Rough figures, taken from calculations and perturbed at random.

The approximate r2SCAN migration energy (Em) for three-dimensional transport for Mnᵢ migration in lanthanum aluminate (R3̄c, rhombohedral, q=+2, unpaired electrons: 3) is about 2.80 eV.
Next is the V_Hf-F_O complex in o-hafnium oxide (Pca2₁) (remark: F_O–v_Hf can rearrange into a lower defect), where approximate r2SCAN puts the relative energy of the most stable configuration found at 4.34 Å separation (q = -3, closest pair set to zero) at 1.12 eV.
Approximate r2SCAN with HSE06 band edges predicts the n-type Schottky barrier height for LaSi2 on 3C-SiC(110) (remark: this method failed its lab check) to be about 0.20 eV.
For B replacing Ge in atomic layer 1 at an amorphous Ti₀.₅₀(Si,Ge)0.50 contact to Si₀.₅Ge₀.₅ (wide sample 9, site 5, coordinated by 4 Ti and 2 Ge), the change in n-type Schottky barrier height at the approximate r2SCAN (VASP, relaxed) level of theory is about -0.02 eV.
With approximate HSE06, the (-1/+1) transition level below the conduction band for the N_O-Ca_Y complex in cubic yttrium oxide (Ia3̄) is about 3.09 eV.
The short answer is that the approximate dielectric-dependent hybrid with spin–orbit coupling valence band offset ΔEv (positive if lower in β-Al₀.₂₅In₀.₂₅Ga₁.₅O₃) for β-AlIn0.5Ga0.5O3/β-Al0.25In0.25Ga1.5O3 on β-AlIn0.5Ga0.5O3(−201) (remark: this method failed a lab check: barrier for holes) is 0.01 eV.
Next is the Crᵢ-Al_Si complex in diamond cubic silicon (Fd3̄m), where approximate HSE06 puts the binding energy of the complex for neutral defects (> 0 is attractive) at 1.86 eV.
According to approximate HSE06, the barrier to migration in the [1 1̄ 1] direction for Cl migration by the interstitial mechanism in Y3Al5O12 (Ia-3d, garnet, charge -1) (remark: In r2SCAN a form with the displaced host atom further from the guest, or the host further rearranged, lies up to 0.7 eV below the lowest compact form) equals about 0.5 eV.
At the approximate HSE06 level, the E(Ge site, bulk Si₀.₇₅Ge₀.₂₅) − E(main interface site) for S_Ge or S_Si at the interface between Si and the Si₀.₇₅Ge₀.₂₅(001) substrate (1.66×10¹⁴ per cm²) (remark: the alloy is an ordered stand-in) is about 0.02 eV.
The approximate r2SCAN functional places the metastable (+5/+6) transition level above the valence band for the Ta_Hf-N_O complex in ferroelectric orthorhombic hafnium oxide (remark: the host may rearrange around N_O–Ta_Hf(+6); N_O–Ta_Hf(+6) may not be converged) at 0.52 eV.
With approximate HSE06, the binding energy of the complex for neutral defects (> 0 is attractive) for the P_C-Ga_Si complex in 4H-silicon carbide (P6₃mc) is about 3.51 eV.
When the S_O-N_O complex in alpha-quartz silica is treated with approximate PBE0, the binding energy of the complex for (N_O–S_O)⁰ formed from N_O⁰ + S_O⁰ (> 0 is attractive) is 0.24 eV.
